Rough figures, taken from calculations and perturbed at random

Calculations on Sc on Hf's site next to interstitial Li in monoclinic HfO2 [P21/c] with approximate HSE06 hybrid DFT yield an association energy (Sc(Hf)^{0} + Li(i)^{+1} -> (Sc(Hf)–Li(i))^{+1}, isolated defects minus complex) of 0.56 eV.